| compound | symmetry | theory | formation energy [eV/atom] |
|---|---|---|---|
| Sc2TiGa3Pt3Rh3 | R-3m | ML-r2SCAN meta-GGA | -0.96 |
| Sc6Sn2AsSe3 | C2/m | ML-r²SCAN+rVV10 | -1.42 |